At the ML-DFT-r2SCAN level, Ag5In2Ti4 (C2/m) shows an abs. cross section per particle volume (small sphere in water, 700–1350 nm) of 4.3 μm²/μm³.

According to ML-DFT-r2SCAN, Mo4Te3 (#12) has an abs. cross section per particle volume (small sphere in water, 700–1350 nm) of 3.1 μm²/μm³.

According to ML-DFT-r2SCAN, Ti3NbIn2 (P4/mmm) has an abs. cross section per particle volume (small sphere in water, 700–1350 nm) of 4.2 μm²/μm³.

At the ML-DFT-r2SCAN level, Ta5Mg5Cu2 (C2/m) shows an abs. cross section per particle volume (small sphere in water, 700–1350 nm) of 4.2 μm²/μm³.

At the ML-DFT-r2SCAN level, Sn2InLa (#139) shows an abs. cross section per particle volume (small sphere in water, 700–1350 nm) of 3.3 μm²/μm³.

According to ML-DFT-r2SCAN, Cu5Pt6Se (#71) has an abs. cross section per particle volume (small sphere in water, 700–1350 nm) of 4.0 μm²/μm³.

At the ML-DFT-r2SCAN level, In2Au3Se (#63) shows an abs. cross section per particle volume (small sphere in water, 700–1350 nm) of 4.7 μm²/μm³.

According to ML-DFT-r2SCAN, BaSc3CrAs2S4 (Pmm2) has an abs. cross section per particle volume (small sphere in water, 700–1350 nm) of 3.7 μm²/μm³.

According to ML-DFT-r2SCAN, La9MgCuSb3Ru2 (Cm) has an abs. cross section per particle volume (small sphere in water, 700–1350 nm) of 6.4 μm²/μm³.

At the ML-r2SCAN+rVV10 level, NiSc4Te2Se4Br (#11) shows an abs. cross section per particle volume (small sphere in water, 700–1350 nm) of 4.1 μm²/μm³.

At the ML-DFT-r2SCAN level, Y4AgC2Bi (#187) shows an abs. cross section per particle volume (small sphere in water, 700–1350 nm) of 7.4 μm²/μm³.

At the ML-DFT-r2SCAN level, Li2BC9 (#38) shows an abs. cross section per particle volume (small sphere in water, 700–1350 nm) of 18 μm²/μm³.

At the ML-DFT-r2SCAN level, SnRhCa2Ge (#12) shows an abs. cross section per particle volume (small sphere in water, 700–1350 nm) of 7.1 μm²/μm³.

At the ML-DFT-r2SCAN level, Al2Co2Si (#164) shows an abs. cross section per particle volume (small sphere in water, 700–1350 nm) of 9 μm²/μm³.

At the ML-DFT-r2SCAN level, NiRu6Ta5 (#71) shows an abs. cross section per particle volume (small sphere in water, 700–1350 nm) of 3.2 μm²/μm³.

According to ML-DFT-r2SCAN, GaPt9Y2 (#123) has an abs. cross section per particle volume (small sphere in water, 700–1350 nm) of 4.6 μm²/μm³.

At the ML-DFT-r2SCAN level, HfCoH3 (I41/amd) shows an abs. cross section per particle volume (small sphere in water, 700–1350 nm) of 5.4 μm²/μm³.

At the ML-DFT-r2SCAN level, Sr2GaGe2 (C2/m) shows an abs. cross section per particle volume (small sphere in water, 700–1350 nm) of 6.4 μm²/μm³.

According to ML-r2SCAN+rVV10, Sc4Y3Se8 (#12) has an abs. cross section per particle volume (small sphere in water, 700–1350 nm) of 27 μm²/μm³.

According to ML-DFT-r2SCAN, CuFe4Ge (#12) has an abs. cross section per particle volume (small sphere in water, 700–1350 nm) of 5.2 μm²/μm³.

According to ML-DFT-r2SCAN, YGaMg4Si2 (#12) has an abs. cross section per particle volume (small sphere in water, 700–1350 nm) of 4.8 μm²/μm³.

At the ML-DFT-r2SCAN level, Zr4V16RhAu (I4/mmm) shows an abs. cross section per particle volume (small sphere in water, 700–1350 nm) of 3.7 μm²/μm³.

At the ML-DFT-r2SCAN level, Ba4AgP3Ir12 (#65) shows an abs. cross section per particle volume (small sphere in water, 700–1350 nm) of 4.5 μm²/μm³.

According to ML-r2SCAN+rVV10, Sr3Cu2Sb4 (C2/m) has an abs. cross section per particle volume (small sphere in water, 700–1350 nm) of 5.3 μm²/μm³.